# A fitted model's guesses for real and hypothetical materials (not calculations)

When LiN₃Si₂ in Cc, monoclinic is calculated with ML-DFT-r2SCAN, the optical dielectric constant is 4.12. When 1L-SnSe in contact with Co(0001) is calculated with ML-r²SCAN+rVV10, the unrelaxed work of adhesion is 2.30 J/m2. When the Ba₀.₅Pb₀.₅Hf₀.₂₅Sn₀.₇₅O₃/SrZrO₃ interface grown on Ba₀.₅Pb₀.₅Hf₀.₂₅Sn₀.₇₅O₃(001) is calculated with an ML model of a dielectric-dependent hybrid + spin-orbit coupling (remark: this method failed a lab check), the ΔE_v (first layer relative to the second layer) is 0.46 eV. When a neutral V vacancy in Tl5V3O12 in C2/c (V-rich) is calculated with ML-DFT-r2SCAN, the formation enthalpy is 10.68 eV.